Machine-learning estimates, not calculations

When interstitial N diffusion in MgO (triply positive) is calculated with ML-predicted HSE06, the migration barrier is 1.34 eV.
We ran ML-HSE06 on Si migration by the interstitial mechanism in CdTe (space group F-43m) (zinc-blende, charge +4) and found that its migration barrier is 1.44 eV.
When interstitial Mo diffusion in tetragonal ZrO₂ (space group P4₂/nmc, tetragonal) (net charge 0) is calculated with ML-predicted r2SCAN, the migration barrier is 1.8 eV.
When the Ca–vacancy pair moving on the C sublattice in 3C-SiC (space group F4̄3m, cubic) (net charge -4) is calculated with surrogate r2SCAN, the migration barrier is 4.28 eV.
We ran ML-estimated r2SCAN on the Te–vacancy pair moving on the O sublattice in monoclinic HfO₂ (space group P2₁/c, monoclinic) (doubly negative) and found that its migration barrier is 3.65 eV.